Estimated by a model fitted to DFT

Calculations on C on the Si sublattice and an interstitial N atom on neighbouring sites in α-quartz SiO2 with estimated HSE06 (remark: shallow levels aren't counted) yield a ε(+2/+1) measured down from the conduction band edge of 7.06 eV. Calculations on a Sn vacancy beside Ta replacing a Sn atom in α-SnO (P4/nmm) with estimated HSE06 yield a binding energy with pair and constituents neutral of 1.3 eV. With surrogate HSE06, we obtain for Ta at a site normally held by Hf paired with Lu substituting for Zr at nearest-neighbour distance in HfZrO4 (Pc) (an ordered alloy) an energy lowering upon pairing, Lu_Zr(-1) + Ta_Hf(-1) → Lu_Zr–Ta_Hf(-2) of -0.06 eV. Calculations on the In-on-Ga substitution as a nearest neighbour of the P_Ga substitutional defect in zinc-blende GaSb (F-43m) with ML-HSE06 yield a binding energy of the pair in charge state +2 of 0.06 eV. Calculations on Y replacing an Al atom paired with Zr at an Al site in α-Al2O3 (R-3c) with ML-estimated HSE06 yield a binding energy, neutral complex from neutral partners of 0.36 eV. Calculations on substitutional Ta on the Zr site in the first coordination shell of the Te_O substitutional defect in monoclinic ZrO2 with ML-estimated HSE06 yield a binding energy of the neutral pair of 0.46 eV. With ML-predicted HSE06, we obtain for the Si_Ti-Sn_Ti pair in rutile TiO2 (P42/mnm) (remark: shallow levels aren't counted) a thermodynamic charge transition level (+1/0) from the valence band of 0.34 eV. With surrogate HSE06, we obtain for P substituting for In with the Si-on-In substitution as its nearest neighbour in InGaZnO4 (P2/m) (an ordered alloy) a binding energy in the neutral charge state of 0.5 eV. With surrogate HSE06, we obtain for the Cl_N-Cl_N complex in hexagonal GaN (remark: shallow levels aren't counted) a +4/+2 ionization level above the VBM of 2.14 eV. Calculations on the La_Hf-Mn_Hf pair in monoclinic HfO2 with estimated HSE06 (remark: shallow levels aren't counted) yield an energy of the -3/-4 transition above the valence band top of 5.31 eV. With estimated HSE06, we obtain for Ag on Zn's site next to Re on Zn's site in wurtzite ZnO (P63mc) a binding energy in the neutral charge state of 2.06 eV. Calculations on As hopping via vacancies in ZnSe (F-43m) (zinc-blende, on Zn's site, paired with a vacancy of Zn, charge -1) with surrogate HSE06 yield a migration barrier of 1.89 eV. With ML-estimated HSE06, we obtain for Ga substituting for Si next to a single Zn atom replacing Si in sinoite (Si2N2O) a binding energy associated with Ga_Si(0) + Zn_Si(0) → Ga_Si–Zn_Si(0) of 0.62 eV. With surrogate HSE06, we obtain for W on the Ge sublattice paired with an extra Li atom between lattice sites at nearest-neighbour distance in zinc-blende SiGe (F-43m) (an ordered alloy) a binding energy (positive if they attract) (between neutral defects) of 0.38 eV. With ML-HSE06, we obtain for C in place of one O atom paired with an extra, interstitial Na atom in β-Ga2O3 (C2/m) an energy gain upon C_O(+4) + Na_i(+1) → C_O–Na_i(+5) of -1.52 eV. Calculations on P replacing a S atom next to interstitial N in 2H-WS2 with surrogate HSE06 (remark: shallow levels aren't counted) yield a ε(0/-2) above the valence band maximum of 1.49 eV. Calculations on the Ti_In substitutional defect in the first coordination shell of Ta at a site normally held by In in zinc-blende InP (F-43m) with estimated HSE06 yield a binding energy (positive if they attract) (Fermi level at mid-gap) of -0.37 eV. Calculations on the F_O-Fe_i pair in rock-salt MgO with surrogate HSE06 yield a charge-neutral pair binding energy of 0.56 eV. With ML-estimated HSE06, we obtain for the 1NN complex of Na at a site normally held by Ce with In at a site normally held by Ce in fluorite CeO2 a binding energy with pair and constituents neutral of 1 eV. With ML-predicted HSE06, we obtain for the Na_i-Ni_i complex in zinc-blende AlAs (F-43m) a binding energy of the pair in charge state +2 of -0.27 eV. Calculations on Cl at an interstitial site and interstitial Cu side by side in diamond cubic Si (Fd-3m) with estimated HSE06 yield an energy lowering upon pairing, Cl_i(0) + Cu_i(0) → Cl_i–Cu_i(0) of 0.88 eV. Calculations on substitutional F on the O site as a nearest neighbour of Mg occupying one Ge site in α-quartz GeO2 (P3121) with surrogate HSE06 yield a binding energy (positive if they attract) (F_O(+1) + Mg_Ge(0) → F_O–Mg_Ge(+1)) of 1.55 eV. With surrogate HSE06, we obtain for the F_N-N_i complex in cubic BN (remark: shallow levels aren't counted) a ε(0/-1) referenced to the valence band edge of 4.98 eV. With surrogate HSE06, we obtain for an extra, interstitial H atom paired with a Li interstitial in Cu2O (Pn-3m) a binding energy (positive if they attract) (between neutral defects) of 1.28 eV. Calculations on a single S atom replacing Si in the first coordination shell of substitutional Mg on the Si site in 4H-SiC with ML-HSE06 (remark: shallow levels aren't counted) yield a +1/0 level relative to the VBM of 0.4 eV. With surrogate HSE06, we obtain for a Zn_Si substitution next to a N interstitial in zircon (ZrSiO4) (remark: shallow levels aren't counted) a transition level below conduction band (+3/+2) of 6.05 eV. Calculations on a nearest-neighbor pair of W replacing an Al atom and Cu substituting for La in rhombohedral LaAlO3 (R-3c) with surrogate HSE06 (remark: shallow levels aren't counted) yield a transition level for -1/-2 relative to the VBM of 4.79 eV. With surrogate HSE06, we obtain for the B_C-Pt_C pair in diamond a charge-conserving binding energy for B_C(-1) + Pt_C(0) → B_C–Pt_C(-1) of 0.3 eV. Calculations on substitutional Li on the Si site in the first coordination shell of the C_Si substitutional defect in β-Si3N4 with estimated HSE06 yield an association energy for C_Si(0) + Li_Si(0) → C_Si–Li_Si(0) of 1.78 eV. Calculations on the 1NN complex of N occupying one Ge site with I on the Ge sublattice in diamond-cubic Ge (Fd-3m) with surrogate HSE06 yield a complex binding energy, I_Ge(+2) + N_Ge(0) → I_Ge–N_Ge(+2) of 2.35 eV. Calculations on Cl hopping via vacancies in Mo (Im-3m) (bcc, on Mo's site, paired with a vacancy of Mo) with surrogate r2SCAN yield a migration energy of 1.43 eV. Calculations on a single O interstitial paired with one C atom in place of a host La atom at nearest-neighbour distance in hexagonal La2O3 with estimated HSE06 yield a binding energy of the +4 complex of 0.06 eV.